At the ML-DFT-r2SCAN level, a neutral O vacancy defect in LiWSbO₆ [C2/c] (O-rich limit) shows a defect formation enthalpy ΔHf of 2.83 eV.
According to ML-DFT-r2SCAN, a neutral Ti vacancy defect in Ti₃W₄C₅ [R3̄m] (Ti-rich limit) has a defect formation enthalpy ΔHf of 4.58 eV.